Estimates, from a fitted model

Columns: ML-estimated electrical resistivity [μΩ-cm]; ML-estimated volume per atom [Å³ per atom]
YbCoSn₃: 66 22.0
Mn3Gd: 226 17.34
Zr₄Mn₂O: 160 17.01
Pr₃In₀.₃Mn₀.₇O₀.₈₇: 194 24.9
Pd₂Ge: 27.7 14.68
Re₀.₉W₀.₁C: 55 10.29
Ag₆C: 25.4 16.02
P₃V₂: 122 13.80
GdSi2: 34.5 18.61
Zr₅As₃: 341 19.63
V₆Te₂S: 168 16.07
TaOs0.8946Ni0.0994 [Fm-3m]: 66 15.83
SmCo9Al4: 77 13.09
HfNbInCu: 36.4 17.92
Pt0.03Cu0.97: 2.83 11.86
EuPdSi: 111 21.8